Approximate values from a learned model for real and hypothetical materials:

Crystal	Symmetry	Case	Functional	Formation energy [eV]
CrRu5	Cmmm	neutral Ru vacancy, Ru-rich	ML-r2SCAN	2.40
TiP₂TeSe₅	Cc	neutral P monovacancy, P-rich limit	ML-r2SCAN	1.54
Al₃Co₂Ba₈	C2/m	neutral Ba monovacancy, Ba-rich limit	ML-r2SCAN	0.89
Zn₃RhSr	C2/m	neutral Rh monovacancy, Rh-rich limit	ML-r2SCAN	1.52
Al₃MnSi₂	Pbcn	neutral Mn monovacancy, Mn-rich limit	ML-r2SCAN	2.68
PtZnCuO₄	Imma	neutral O monovacancy, O-rich limit	ML-r2SCAN	2.61
TlNa₂CsF₆	R3	neutral Cs monovacancy, Cs-rich limit	ML-r2SCAN	6.81
AgZr	Cmcm	neutral Ag monovacancy, Ag-rich limit	ML-r2SCAN	1.44
Mg₂Sb₂O₇	C2/m	neutral Mg monovacancy, Mg-rich limit	ML-r2SCAN	10.11
CrMo₅V₂	Pbam	neutral Mo monovacancy, Mo-rich limit	ML-r2SCAN	3.30
TaTlOBr₂Cl₂	C2	neutral Br monovacancy, Br-rich limit	ML-r²SCAN+rVV10	2.71
NiBiO₃	P2₁/m	neutral O monovacancy, O-rich limit	ML-r²SCAN+U	1.10
AlHg₂KTe₄	I222	neutral Te monovacancy, Te-rich limit	ML-HSE06	1.46
Al₂CuAgO₄	P6̄m2	neutral O monovacancy, O-rich limit	ML-HSE06	5.02
strontium hexaaluminate (Al₁₂SrO₁₉)	-	neutral Al monovacancy, Al-rich limit	ML-r2SCAN	11.71
Tb15Co16Ir17	F-43m	neutral Ir vacancy, Ir-rich	ML-r2SCAN	0.46
CaMnCO₃F₂	P6₃/m	neutral O monovacancy, O-rich limit	ML-r²SCAN+U	4.64
Au₃Sc₃Gd₂Br₃N₇	P2₁/c	neutral N monovacancy, N-rich limit	ML-r2SCAN	0.90
U₂BaO₆	Pnma	neutral Ba monovacancy, Ba-rich limit	ML-r²SCAN+U	6.99
MoNiN₂	Pnma	neutral N monovacancy, N-rich limit	ML-r2SCAN	1.19
AlZn₇La₂	P4̄m2	neutral La monovacancy, La-rich limit	ML-r2SCAN	4.12
Pt₁₂OsMoNi₃Cr₃V₄	P1	neutral Os monovacancy, Os-rich limit	ML-r2SCAN	1.06
PdNiAs	Pnma	neutral As monovacancy, As-rich limit	ML-r2SCAN	1.40
LaAgTe2	P3m1	neutral Te vacancy, Te-rich	ML-r²SCAN+rVV10	2.49
ZnPd₂Mg₂	Immm	neutral Pd monovacancy, Pd-rich limit	ML-r2SCAN	1.84
LaNiGeN	P4/nmm	neutral N vacancy, N-rich	ML-r2SCAN	2.11
Y2Pt4InAl	P-3m1	neutral Y vacancy, Y-rich	ML-r2SCAN	4.65
WTaNaS₄	Pmmn	neutral S monovacancy, S-rich limit	ML-r²SCAN+rVV10	3.61
double perovskite InSr₂SbO₆	-	neutral Sb monovacancy, Sb-rich limit	ML-r²SCAN+U	11.75
RhInZnO₄	Cmcm	neutral In monovacancy, In-rich limit	ML-r2SCAN	5.22
Zn₂PtNa	Cmcm	neutral Zn monovacancy, Zn-rich limit	ML-r²SCAN+rVV10	1.12
Fr₄H₄Se₃S₂	C2	neutral Se monovacancy, Se-rich limit	ML-r2SCAN	0.88